- GdY$_{3}$Se$_{6}$ (P2$_{1}$/m, monoclinic), Gd vacancy (V$_{Gd}$) diffusion, ion charge: 3, path: the easiest: ML-r²SCAN+rVV10 on a learned potential's paths E$_{mig}$ 1.55 eV
- Gd$_{2}$AgSi$_{3}$ (Imm2, orthorhombic), Ag$_{i}$ diffusion, path: the easiest: ML-r²SCAN on a learned potential's paths E$_{mig}$ 0.33 eV